A fitted model's guesses (not calculations).

2L-NbCoTe$_4$ by ML-r2SCAN+rVV10 (remark: this method failed a lab check) -> reversible work of separation per unit interface area 0.365 J m-2
bilayer Ge3Pb2Te2 by ML-r2SCAN+rVV10 (remark: this method failed a lab check) -> reversible work of separation per unit interface area 0.360 J m-2
bilayer YF3 by ML-r2SCAN+rVV10 (remark: this method failed a lab check) -> reversible work of separation per unit interface area 0.383 J m-2
2L-GeF$_4$ by ML-r2SCAN+rVV10 (remark: this method failed a lab check) -> reversible work of separation per unit interface area 0.318 J m-2
2L-Zn(ONa)$_2$ by ML-r2SCAN+rVV10 (remark: this method failed a lab check) -> reversible work of separation per unit interface area 0.365 J m-2
bilayer RuOBr2 by ML-r2SCAN+rVV10 (remark: this method failed a lab check) -> reversible work of separation per unit interface area 0.276 J m-2
2L-MnSnF$_4$ by ML-r2SCAN+rVV10 (remark: this method failed a lab check) -> reversible work of separation per unit interface area 0.363 J m-2
2L-SbI$_3$ by ML-r2SCAN+rVV10 (remark: this method failed a lab check) -> reversible work of separation per unit interface area 0.192 J m-2
2L-LaClTe by ML-r2SCAN+rVV10 (remark: this method failed a lab check) -> reversible work of separation per unit interface area 0.282 J m-2
2L-V$_2$Te$_2$O$_7$F$_2$ by ML-r2SCAN+rVV10 (remark: this method failed a lab check) -> reversible work of separation per unit interface area 0.795 J m-2
bilayer SnAs2Nb4 by ML-r2SCAN+rVV10 (remark: this method failed a lab check) -> reversible work of separation per unit interface area 0.452 J m-2
2L-MnSb$_2$F$_{12}$ by ML-r2SCAN+rVV10 (remark: this method failed a lab check) -> reversible work of separation per unit interface area 0.279 J m-2
2L-V$_3$As$_2$Te$_6$ by ML-r2SCAN+rVV10 (remark: this method failed a lab check) -> reversible work of separation per unit interface area 0.362 J m-2
2L-V$_2$NiS$_6$ by ML-r2SCAN+rVV10 (remark: this method failed a lab check) -> reversible work of separation per unit interface area 0.356 J m-2
2L-GeAsSe by ML-r2SCAN+rVV10 (remark: this method failed a lab check) -> reversible work of separation per unit interface area 0.272 J m-2
2L-NbTe$_2$I$_2$ by ML-r2SCAN+rVV10 (remark: this method failed a lab check) -> reversible work of separation per unit interface area 0.238 J m-2
2L-CrOBr by ML-r2SCAN+rVV10 (remark: this method failed a lab check) -> reversible work of separation per unit interface area 0.251 J m-2
2L-CrAgP$_2$S$_6$ by ML-r2SCAN+rVV10 (remark: this method failed a lab check) -> reversible work of separation per unit interface area 0.252 J m-2
2L-TiCl by ML-r2SCAN+rVV10 (remark: this method failed a lab check) -> reversible work of separation per unit interface area 0.249 J m-2
2L-NbTe$_2$Br$_2$ by ML-r2SCAN+rVV10 (remark: this method failed a lab check) -> reversible work of separation per unit interface area 0.239 J m-2
2L-LiTe$_2$I by ML-r2SCAN+rVV10 (remark: this method failed a lab check) -> reversible work of separation per unit interface area 0.295 J m-2
2L-SbAgGa$_2$S$_6$ by ML-r2SCAN+rVV10 (remark: this method failed a lab check) -> reversible work of separation per unit interface area 0.287 J m-2
2L-AsRuTe$_4$ by ML-r2SCAN+rVV10 (remark: this method failed a lab check) -> reversible work of separation per unit interface area 0.471 J m-2
2L-InOBr by ML-r2SCAN+rVV10 (remark: this method failed a lab check) -> reversible work of separation per unit interface area 0.214 J m-2